Surrogate-model predictions

ML-predicted r²SCAN gives interstitial helium (He<sub>i</sub>) diffusion in β-gallium oxide [C2/m, #12] (q=+2) a migration barrier of 0.77 eV. surrogate HSE gives interstitial nitrogen (N<sub>i</sub>) diffusion in polar orthorhombic hafnium oxide [Pca2<sub>1</sub>, #29] (q=-3) a migration barrier of 1.3 eV. ML-predicted r²SCAN gives interstitial silver (Ag<sub>i</sub>) diffusion in zircon-type ZrSiO<sub>4</sub> [I4<sub>1</sub>/amd, #141] (q=+2) a migration barrier of 0.26 eV. ML-predicted r²SCAN gives interstitial palladium (Pd<sub>i</sub>) diffusion in zinc-blende boron arsenide [F-43m, #216] (q=+2) a migration barrier of 1.56 eV. ML-estimated r²SCAN predicts that interstitial gold (Au<sub>i</sub>) diffusion in orthorhombic yttrium fluoride [Pnma, #62] (q=+3) has a migration barrier of 1.99 eV. ML-r²SCAN predicts that Be migration by the interstitial mechanism in GaP [F-43m] (zinc-blende, charge 0) has a migration barrier of 0.86 eV. ML-r²SCAN gives the niobium–vacancy pair moving on the lanthanum sublattice in hexagonal lanthanum oxide [P-3m1, #164] (q=-2) a migration barrier of 1.96 eV. ML-HSE gives K migration by the vacancy mechanism in SiC [P63mc] (4H, on Si's site, paired with a vacancy of Si, charge -1) a migration barrier of 4.61 eV. ML-r²SCAN gives Y migration by the interstitial mechanism in GeO2 [P42/mnm] (rutile, charge +1) a migration barrier of 1.47 eV. ML-estimated HSE predicts that interstitial iodine (I<sub>i</sub>) diffusion in β-silicon nitride [P6<sub>3</sub>/m, #176] (q=-1) has a migration barrier of 0.12 eV. estimated r²SCAN predicts that the silicon–vacancy pair moving on the zirconium sublattice in tetragonal zirconia [P4<sub>2</sub>/nmc, #137] (q=-4) has a migration barrier of 3.5 eV. ML-estimated r²SCAN gives the tungsten–vacancy pair moving on the silicon sublattice in diamond-cubic silicon [Fd-3m, #227] (q=0) a migration barrier of 2.32 eV. estimated HSE gives interstitial palladium (Pd<sub>i</sub>) diffusion in cuprite cuprous oxide [Pn-3m, #224] (q=0) a migration barrier of 0.63 eV. ML-predicted r²SCAN gives the sulfur–vacancy pair moving on the titanium sublattice in hcp titanium [P6<sub>3</sub>/mmc, #194] a migration barrier of 1.1 eV. estimated r²SCAN gives Sn migration by the interstitial mechanism in Ge [Fd-3m] (diamond-cubic, charge +1) a migration barrier of 1.06 eV. ML-predicted r²SCAN predicts that Zn migration by the vacancy mechanism in GaN [P63mc] (wurtzite, on Ga's site, paired with a vacancy of Ga, charge -3) has a migration barrier of 2.17 eV.